Task: estimate the ML-RPBE result for a (001)-oriented surface of chromium titanium oxide CrTiO3 [P-1].
Answer: adsorption energy of H by RPBE 0.08 eV

Q: What does ML-r2SCAN+rVV10 give for PbPBS4 [P2_1]?
A: The mean electron mass is 0.74 m_e.

Q: What does ML-DFT-r2SCAN give for Pd8TiSn2 [C2/m]?
A: The energy of formation is -0.51 eV/atom.

Task: estimate the ML-r2SCAN with HSE06's shift result for non-crystalline Hf25.5Mg7.7Y3.3O63.6 (remark: a learned potential made the glass; this method failed a lab check).
Answer: estimated Tauc gap 5.57 eV

Q: What does ML-r2SCAN+rVV10 give for non-crystalline Si21.4La18.2O41.1N19.3 (remark: a learned potential made the glass)?
A: The density is 4.75 g/cm³.

Task: estimate the ML-r2SCAN with HSE06 band edges result for Sn_{As} in strontium gallium arsenide SrGa2As2 [P2/m] (remark: further charges may be stable).
Answer: transition level above valence band (0/-1) 0.01 eV

Q: What does ML-r2SCAN+rVV10 give for amorphous Zr88W6B6 oxynitride with 39% N (remark: a learned potential made the glass)?
A: The Young's modulus is 145 GPa.

Task: estimate the ML model of a dielectric-dependent hybrid+SOC result for Na0.5Ag0.5Ta0.5Nb0.5O3/BaTiO3 on NdGaO3(001) (remark: this method failed a lab check).
Answer: hole barrier from the first layer into the second 0.33 eV

Task: estimate the ML-r2SCAN+rVV10 result for a (100)-oriented surface of francium oxide Fr4O [I222].
Answer: surface energy 0.10 J/m2

Q: What does ML-DFT-HSE06 give for Li2HfWN4 [P-1]?
A: The estimated band gap is 2.68 eV.

Q: What does ML-r2SCAN+rVV10 with HSE06 band edges give for a film of ZnSiN2(010) on ε-GaSe(0001)?
A: The valence offset (film less substrate) is -1.49 eV.

Task: estimate the ML-r2SCAN with hybrid band edges result for a 1L-WS2 channel with a Ga0.9Fe0.1O1.09N0.27 dielectric (remark: a learned potential made the glass; this method failed a lab check).
Answer: electron barrier -0.14 eV